Q: What does ML-HSE give for Ag2AsAlS4 (P2/c)?
A: The predicted minimum vertical band gap in the presence of SOC is 2.07 eV.

Task: estimate the ML-HSE result for Pd7H4N3OTl (P-1).
Answer: predicted minimum vertical band gap in the presence of SOC 1.30 eV

Task: estimate the ML-r²SCAN result for Th7NbPo4N8 (R3m).
Answer: predicted minimum vertical band gap in the presence of SOC 0.65 eV

Q: What does ML-HSE give for TaBaTlO4 (Pnma)?
A: The predicted minimum vertical band gap in the presence of SOC is 4.64 eV.